ML estimates for known or invented materials (not first-principles results)

Q: What does ML-r2SCAN give for Cu<sub>2</sub>Ir<sub>3</sub>Zn (space group R-3m)?
A: The elastic stiffness constant C<sub>12</sub> is 183 GPa.

Q: What does ML-HSE06 give for the (001) surface of MgSiAs2 (space group P-42c) (from the bulk band edges)?
A: The conduction band minimum below the vacuum level is 4.01 eV.

Q: What does ML-r2SCAN give for La<sub>8</sub>Rh<sub>5</sub>Ag (space group I-4)?
A: The elastic stiffness constant C<sub>11</sub> is 85 GPa.

Q: What does ML-r2SCAN give for CsTaO(OH)4 (space group P-1)?
A: The theoretical minimum κ<sub>L</sub> is 0.603 W m⁻¹ K⁻¹.

Task: estimate the ML-r2SCAN result for InAl(BO<sub>3</sub>)<sub>2</sub> (space group R-3).
Answer: effective longitudinal optical phonon frequency 80.3 meV

Q: What does ML-r2SCAN give for BaSr2Al2In2 (space group P1)?
A: The imaginary dielectric function ε<sub>2</sub> (interband only) at 1.25 eV is 22.5.

Task: estimate the ML-r2SCAN result for Y<sub>3</sub>Pt<sub>2</sub>Ge<sub>3</sub> (space group Cmcm).
Answer: E<sub>coh</sub> 5.56 eV per atom

Q: What does ML-r²SCAN+U give for KBaFeWO5F (space group Imm2)?
A: The magnon bandwidth is 5.7 meV.